At the ML-r2SCAN meta-GGA level, AlH2 (space group Fm-3m) shows an abs. cross section per particle volume (small sphere in water, 700–1350 nm) of 9.5 μm²/μm³.
At the ML-r2SCAN+U level, W₂CeO₆ (space group #71) shows an abs. cross section per particle volume (small sphere in water, 700–1350 nm) of 10.3 μm²/μm³.
At the ML-r2SCAN meta-GGA level, GaZn₃Sr (space group #129) shows an abs. cross section per particle volume (small sphere in water, 700–1350 nm) of 5.30 μm²/μm³.
According to ML-r2SCAN meta-GGA, In₃Mg₃Sb₄As₈ (space group #150) has an abs. cross section per particle volume (small sphere in water, 700–1350 nm) of 2.87 μm²/μm³.